niobium metal, dilute-limit Ru incorporation; ML-r2SCAN; heat of solution with respect to the pure elemental solute: -1.14 eV
Cmce P(010) covered by I4/mmm Ca4As2O(101); ML-r2SCAN+rVV10 (remark: this method failed a lab check); ideal work of separation (W_sep): 0.67 J/m^2
monolayer MoTe2 on Au(100); ML-r2SCAN+rVV10; rigid work of separation: 0.86 J/m^2
GaP0.4375As0.5625/AlAs heterojunction, pseudomorphic on GaAs(110); ML-HSE06+SOC (remark: this method failed a lab check); E_v(GaAs0.5625P0.4375) - E_v(AlAs): 0.43 eV
CsGdZnSe3 [P4/mmm]; ML-r2SCAN+rVV10 (remark: without LO-TO splitting); highest optical phonon frequency at Γ: 233 cm⁻¹
orthorhombic titanium iron boride TiFeB3 [Cmcm]; ML-r2SCAN; Drude plasma energy ħΩ_p: 2.55 eV
tetragonal Cu2ZrSb2O4Se2 [I4/mmm]; ML-r2SCAN; bulk modulus B: 110 GPa
hexagonal Al7Zn6P14Ru29Rh7 [P-6m2]; ML-r2SCAN; bulk modulus B: 239 GPa